Estimated by a model fitted to DFT

surrogate r2SCAN+rVV10 run on ZnSe2(110) covered by Zr2Si(101) (remark: this method failed a lab check: work of separation) finished: ideal work of separation (W_sep) = 3.01 J/m^2
surrogate r2SCAN+rVV10 run on ZnTe(110) covered by MgGeAs2(001) finished: ideal work of separation (W_sep) = 0.72 J/m^2
surrogate r2SCAN+rVV10 run on P63/mmc Mo2GaC(10-12) on P-3m1 TiS2(0001) (remark: this method failed a lab check: work of separation) finished: ideal work of separation (W_sep) = 1.57 J/m^2
surrogate r2SCAN+rVV10 run on Pb(001) on NiSi2(111) (fluorite structure) (remark: this method has passed no lab check, and failed one on pairs that react) finished: separation work = 1.27 J/m^2
surrogate r2SCAN+rVV10 run on P(010) covered by Ba2ZnAs2(010) finished: ideal work of separation (W_sep) = 0.6 J/m^2
surrogate r2SCAN+rVV10 run on SrRuO3(010) covered by Sr2Ru3O10(10-1) finished: ideal work of separation (W_sep) = 1.85 J/m^2
surrogate r2SCAN+rVV10 run on cubic C(110) covered by Ba2ZnSb2(010) finished: ideal work of separation (W_sep) = 1.43 J/m^2
surrogate r2SCAN+rVV10 run on ZrMo2(110) covered by Pt2Si(101) finished: ideal work of separation (W_sep) = 4.22 J/m^2
surrogate r2SCAN+rVV10 run on Pnma LaFeO3(110) on P42/mnm SnO2(101) finished: ideal work of separation (W_sep) = 2.05 J/m^2
surrogate r2SCAN+rVV10 run on Sr(001) on top of TiSi(210) (remark: this method has passed no lab check, and failed one on pairs that react) finished: separation work = 1.53 J/m^2
surrogate r2SCAN+rVV10 run on KAs(001) covered by ZrN(100) (remark: this method failed a lab check: work of separation) finished: ideal work of separation (W_sep) = 0.49 J/m^2
surrogate r2SCAN+rVV10 run on Sr2TiO4(001) covered by Co2MnGa(110) (remark: this method failed a lab check: work of separation) finished: ideal work of separation (W_sep) = 1.26 J/m^2